Machine-learning estimates, not calculations

Formula & Method & Remark & Result \\
\hline
Si-terminated RuSi(111)/Sr(111) interface & surrogate r2SCAN+rVV10 & this method has passed no lab check, and failed one on pairs that react & work of separation (WoS) 2.65 J/m^2 \\
cubic RuAl(111) on a cubic ScPt$_3$(111) substrate & surrogate r2SCAN+rVV10 & - & work of interfacial separation 3.97 J/m^2 \\
hexagonal TaSi$_2$(0001) on a cubic LaMg(111) substrate & surrogate r2SCAN+rVV10 & - & work of interfacial separation 2.54 J/m^2 \\
hexagonal Re(0001) on a cubic La(100) substrate & surrogate r2SCAN+rVV10 & - & work of interfacial separation 3.12 J/m^2 \\
P-3m1 CaCd2As2(10-11) on I4/m Ba2CaWO6(110) & surrogate r2SCAN+rVV10 & - & work of interfacial separation 0.87 J/m^2 \\
trigonal Sb$_2$Te(0001) on a D03 LaMg$_3$(100) substrate & surrogate r2SCAN+rVV10 & - & work of interfacial separation 1.9 J/m^2 \\
cubic YZn(111) on a monoclinic CaGa$_4$O$_7$(20$\bar{1}$) substrate & surrogate r2SCAN+rVV10 & this method failed a lab check: work of separation & work of interfacial separation 3.27 J/m^2 \\
hexagonal NbN(10$\bar{1}$2) on an orthorhombic AuSn$_4$(001) substrate & surrogate r2SCAN+rVV10 & - & work of interfacial separation 2.9 J/m^2 \\